Predictions of a model fitted to DFT for possibly hypothetical materials (not calculations).

ML-HSE06 predicts that Mn₂VS₃O₁₁ (#11) has an estimated VBM–CBM gap of 3.59 eV. ML-HSE06 predicts that Th₃Ti₄PbO₁₆ (#14) has an estimated VBM–CBM gap of 3.50 eV. ML-HSE06 predicts that CoTiSbO₆ (#102) has an estimated VBM–CBM gap of 2.86 eV. ML-HSE06 gives Li₁₈H₂₈CuF₂N₄O₆ (#2) an estimated VBM–CBM gap of 3.48 eV. ML-HSE06 gives BaMnF₄ (#141) an estimated VBM–CBM gap of 5.18 eV. ML-HSE06 gives Si₁₁H₄F₃SrS (#2) an estimated VBM–CBM gap of 1.79 eV. ML-HSE06 gives RbLi(O₂)₂ (#2) an estimated VBM–CBM gap of 2.58 eV. ML-HSE06 predicts that Cd4BeTe5 (I-4m2) has an estimated VBM–CBM gap of 1.83 eV. ML-HSE06 predicts that ErLuSc8Te3 (R-3m) (remark: 4f levels left out) has an estimated VBM–CBM gap of 0.00 eV. ML-HSE06 gives Fe₅Sc₂F₁₂ (#12) an estimated VBM–CBM gap of 2.85 eV. ML-HSE06 predicts that (O₂)RhF₆ (#1) has an estimated VBM–CBM gap of 1.49 eV. ML-HSE06 gives CdHgSeS (#33) an estimated VBM–CBM gap of 0.96 eV. ML-HSE06 predicts that SrHGe₂Si (#107) has an estimated VBM–CBM gap of 0.00 eV. ML-HSE06 predicts that K₃MgMn₂Cl₉ (#164) has an estimated VBM–CBM gap of 5.42 eV. ML-DD-r²SCANH predicts that TaFeRuAl (#216) has an estimated VBM–CBM gap of 0.51 eV. ML-HSE06 gives CdSc3(AsO3)4 (R32) an estimated VBM–CBM gap of 0.84 eV. ML-evGW0 predicts that Sr₃Li₃Fe₂H₄N₃ (#140) has an estimated VBM–CBM gap of 1.62 eV. ML-DD-r²SCANH with spin-orbit coupling predicts that BaSbSe₂F (#4) has an estimated VBM–CBM gap of 2.00 eV. ML-HSE06 predicts that Na₅YHf₂S₈ (#12) has an estimated VBM–CBM gap of 3.01 eV. ML-HSE06 gives Pb₂TmSbO₆ (#33) (remark: 4f levels left out) an estimated VBM–CBM gap of 3.76 eV. ML-HSE06 predicts that ScTiAs2Te2 (Imm2) has an estimated VBM–CBM gap of 0.00 eV. ML-HSE06 predicts that MgZnGe₂As₄ (#82) has an estimated VBM–CBM gap of 1.22 eV. ML-HSE06 gives LaNiNaP₂ (#129) an estimated VBM–CBM gap of 0.00 eV. an ML model of an optimally tuned hybrid gives BaMg₃(TiO₃)₄ (#8) an estimated VBM–CBM gap of 4.74 eV.